trigonal LiAlW2N4(0001) slab (space group P-3m1), from the bulk band edges; ML-DFT (r2SCAN); ionisation energy 1.7 eV
triclinic Gd2Se4O15(0 0 1) slab (space group P-1), from the bulk band edges; ML-hybrid DFT (HSE06); ionisation energy 9.8 eV
KAgF6 (space group C2/m), (20-1) surface, from the bulk band edges; ML-DFT (r2SCAN); ionisation energy 9.5 eV
trigonal BeGeAs2(0001) slab (space group P32), from the bulk band edges; ML-DFT (r2SCAN); ionisation energy 5.1 eV